Values estimated by a neural network:

Within ML-DD-r²SCANH with spin-orbit coupling, Sr$_{5}$OS$_{4}$ (space group I4, no. 79) is found to have an excess of the smallest direct bandgap over the fundamental bandgap at the DD-r2SCANH level of 0.16 eV.